Throughout this document, values are a machine-learned model's estimates of what the named functional would produce, not calculations or measurements. Some random noise has been added.

For the association energy (energy released on pairing, with all species neutral) of Ni at an interstitial site and Sn occupying one Si site on neighbouring sites in SiGe, ordered as zinc blende (the real alloy is random), ML-estimated HSE06 yields about 0.1 eV.
For a pair of adjacent defects in wurtzite GaN comprising the Y-on-Ga substitution and a vacancy left by a missing N atom, the binding energy (drop in energy from two distant neutral defects to one neutral pair) at the ML-estimated HSE06 level of theory is about 1.0 eV.
With exchange and correlation described by ML-estimated HSE06, the binding energy (separated minus paired, all defects neutral) for a complex of one La atom in place of a host Ga atom and one Ni atom in an interstitial position at nearest-neighbour separation in GaAs (F-43m) is about 0.85 eV.
The ML-estimated HSE06 binding energy (cost of moving the two defects far apart, all species neutral) for a pair of adjacent defects in Si (Fd-3m) comprising Ba substituting for Si and Pd on a host lattice site is 1.8 eV.
The entry for the F_i defect added to a complex of one vacancy and three Se on adjoining lattice sites in germanium records the ML-estimated HSE06 interstitial binding energy (relative to the existing neutral cluster and a distant neutral interstitial, positive if bound) as about 2.1 eV.
The cluster binding energy (isolated neutral vacancy and dopants minus the neutral cluster) for a single SiAs2V defect in Ge (Fd-3m), according to ML-estimated HSE06, is about 3.0 eV.
The ML-estimated r2SCAN+rVV10 number for the separation energy per unit area (after relaxation, impurity kept on the side that minimizes the energy) of an overlayer of Ba(110) on MoC(10-10) (tungsten carbide structure) with an amount of B equivalent to 0.83 ML at the buried interface (remark: this method has passed no lab check, and failed one on pairs that react) is about 2.74 J/m².
For ZrO2(110) (polar orthorhombic hafnia structure) covered first with 1.3e14 B atoms per square centimetre and then with Pd(111) (remark: not checked against measurements), we find the ML-estimated r2SCAN work of separation (relaxed, with the impurity staying on whichever surface gives the lower energy) to be 1.45 J/m².
In the case of a pair of adjacent defects in SiGe, ordered as zinc blende (the real alloy is random) comprising Re substituting for Ge and the Pd_Si substitutional defect, the pair stabilization energy (energy saved by combining two neutral defects into a neutral complex) from ML-estimated HSE06 is 0.5 eV.
Turning to Te substituting for Se and Be on the W sublattice in adjacent positions in the bulk 2H-WSe2 lattice, the ML-estimated HSE06 binding energy (neutral pair relative to its separate neutral parts, positive if bound) amounts to 0.8 eV.
The relaxed work of separation for B-ended AlB2(0001) (aluminium diboride structure) coated with Cd(0001), with 0.14 ML of F at the boundary (remark: this method has passed no lab check, and failed one on pairs that react), according to ML-estimated r2SCAN+rVV10, is 0.9 J/m2.
Entry for Pt at an interstitial site at the Sc2Pt (relaxed from COD 2106085)/Si(111) interface (remark: an idealized interface): ML-estimated r2SCAN interface segregation energy (referenced to the dopant inside the semiconductor, negative if the best interface site attracts it) = -1.3 eV.
If ML-estimated HSE06 is used for the Pt_i defect and a single Fe atom replacing Zr in adjacent positions in the ZrSiO4 (I41/amd) lattice, the resulting neutral-pair binding energy (positive when the pair is more stable than its separate neutral parts) is about 7.1 eV.
The table lists the ML-estimated r2SCAN relaxed separation work (lower of the values for leaving the impurity on the film or on the substrate) for Pt(111) on andalusite-type Al2SiO5(101) with Zr at a coverage of 3/4 ML where the two meet (remark: not checked against measurements) as 0.1 J/m2.
Entry for Li(110)/ZrN(001) (rock salt structure) with F impurities at 6.7e14 cm⁻² between film and substrate (remark: not checked against measurements): ML-estimated r2SCAN relaxed work of adhesion = 1.1 J/m2.
The ML-estimated r2SCAN+rVV10 functional places the relaxed work of separation (cost per unit area of detaching the film, with the impurity on the more favourable face) for Nb(110) bonded to LaOCl(001) (matlockite structure) with 5.9 atoms of C per square nanometre in between (remark: this method failed a lab check: a work of adhesion's change between two substrates) at 0.5 J/m².
If ML-estimated r2SCAN is used for a layer of Ag(111) on a substrate of Ti-ended Ti2SC(0001) (211 MAX structure) with Cl at 0.67 monolayer coverage sandwiched between them (remark: not checked against measurements), the resulting relaxed separation energy per unit area is 0.1 J/m2.
